Machine-learning estimates, not calculations

hexagonal ZnO(11-20) covered by tetragonal MnIr(112) by ML-estimated r2SCAN+rVV10 (remark: this method failed a lab check: work of separation) → ideal work of separation (W_sep) 2.11 J/m^2
rhombohedral GaF3(01-12) covered by cubic HfO2(111) by ML-estimated r2SCAN+rVV10 → ideal work of separation (W_sep) 0.79 J/m^2
cubic Sc2O3(110) covered by cubic FeCo(110) by ML-estimated r2SCAN+rVV10 (remark: this method failed a lab check: work of separation) → ideal work of separation (W_sep) 1.26 J/m^2
perovskite GdGaO3(100) covered by cubic Y2O3(110) by ML-estimated r2SCAN+rVV10 → ideal work of separation (W_sep) 1.92 J/m^2
Cd(0001)/YB-terminated YB2(11−21) (aluminium diboride structure) interface by ML-estimated r2SCAN+rVV10 (remark: this method has passed no lab check, and failed one on pairs that react) → separation work 1.48 J/m^2
tetragonal AlGaAs2(100) [zincblende (110)] covered by hexagonal Be(10-10) by ML-estimated r2SCAN+rVV10 (remark: this method failed a lab check: work of separation) → ideal work of separation (W_sep) 1.49 J/m^2
TiO2(110) (P4_2/mnm) covered by β-PbF2(111) by ML-estimated r2SCAN+rVV10 → ideal work of separation (W_sep) 1.02 J/m^2
rhombohedral LaAlO3(10-14) covered by monoclinic Ta6S(10-1) by ML-estimated r2SCAN+rVV10 (remark: this method failed a lab check: work of separation) → ideal work of separation (W_sep) 1.97 J/m^2